1. junction between SiGe (87.5% Ge) and SiGe (43.75% Ge), (001) orientation, at the in-plane lattice constant of GaAs: ML-HSE06 + spin-orbit coupling (remark: this method failed a lab check) band offset VBM(Si<sub>0.125</sub>Ge<sub>0.875</sub>) − VBM(Si<sub>0.5625</sub>Ge<sub>0.4375</sub>) 0.27 eV